# Estimates from a network trained on simulations for possibly hypothetical materials (not simulated directly)

## GaN(11−20)–Ir(111) interface
ML-r2SCAN+rVV10 with HSE06 band edges results
n-type SBH: 1.53 eV

## Ba2Sr9Ca4Ga6 (space group Pm, #6)
ML-r2SCAN results
bulk modulus K: 20.9 GPa

## KCuGa2S4 (11-20) (space group R3m, #160)
ML-r2SCAN+rVV10 results
surface formation energy: 0.43 J/m^2

## Te15As12P8Se15 (space group P-42m, #111)
ML-r2SCAN+rVV10 results
bulk modulus K: 23.2 GPa

## GaAs0.3125Sb0.6875/In0.5Ga0.5As grown on InP(001)
ML-HSE06 + spin-orbit coupling results
remark: this method failed a lab check
CBO (In0.5Ga0.5As − GaAs0.3125Sb0.6875): -0.55 eV

## Mo3P on AlP(001)
ML-r2SCAN with HSE06 band edges results
remark: this method failed a lab check
n-type SBH: 0.70 eV

## NaMg3(HPO4)2(PO4) (space group I4/m)
ML-r2SCAN+U results
electron effective mass: 0.49 m0

## amorphous Si0.7Y0.3O1.85/GaN gate stack
ML-r2SCAN with hybrid band edges results
remark: a learned potential made the glass; this method failed a lab check
CBO (Si0.7Y0.3O1.85 − GaN): 3.28 eV

## Ac5C2Br9 (space group Aea2, #41)
ML-r2SCAN+D4 results
ΔHf: -1.97 eV per atom

## Cu2GaAlTe4 (space group I-4, #82), N at the Te position (N_{Te})
ML-HSE06 results
remark: further charges may be stable
(-/0) charge transition level above the VBM: 0.03 eV

## single-layer α-In2Se3 (octahedral In down) in contact with Ir(110)
ML-r2SCAN+rVV10 results
energy per unit area to separate the interface into unrelaxed slabs: 2.52 J/m^2

## Ti-terminated Ti3SiC2(0001)–Au(111) interface
ML-r2SCAN+rVV10 results
remark: this method failed a lab check
interfacial work of separation: 4.34 J/m^2

## double-layer CdHI
ML-r2SCAN+rVV10 results
remark: this method failed a lab check
work of adhesion: 0.206 J/m^2

## CsAcTe2 (space group P63/mmc, #194)
ML-r2SCAN+rVV10 results
electron effective mass: 0.51 m0

## cubic InSb(100) on a hexagonal Sm(0001) substrate, coincidence cell 2
ML-r2SCAN+rVV10 results
remark: this method failed a lab check
interfacial work of separation: 2.30 J/m^2

## Ag3AsO4 (space group P-43n)
ML-QSGW results
estimated bandgap energy: 2.49 eV

## SrMnN2 (100) (space group Pbca, #61)
ML-r2SCAN results
E_vac − EF: 2.52 eV

## GaP(110) with an Yb3Si5 overlayer
ML-r2SCAN results
interface energy: 0.03 J/m^2

## Ta5Ni (space group C2/m, #12)
ML-r2SCAN results
rigidity modulus: 67 GPa

## CuZn(110) on Si3N4(10−10) (β-silicon nitride structure)
ML-r2SCAN+rVV10 with HSE06 band edges results
n-type SBH: 3.57 eV

## V3Sn on Ge(111)
ML-r2SCAN with HSE06 band edges results
remark: this method failed a lab check
n-type SBH: 0.56 eV

## Ni(001) on Mg-ended MgB2(0001) (aluminium diboride structure)
ML-r2SCAN+rVV10 results
remark: this method failed a lab check
interfacial work of separation: 3.73 J/m^2

## Ti-terminated Ti2SnC(0001)–Cd(0001) interface
ML-r2SCAN+rVV10 results
remark: this method failed a lab check
interfacial work of separation: 2.96 J/m^2

## Zn3TeO4F4 (space group P2/c, #13)
ML-r2SCAN+rVV10 results
rigidity modulus: 52 GPa